Estimates for ideal, clean interfaces

We ran ML-estimated r²SCAN+rVV10 on the Zn(0001)/TiSi-terminated Ti5Si3(0001) interface (remark: this method has passed no lab check, and failed one on pairs that react) and found that its W_sep is 2.23 J/m^2.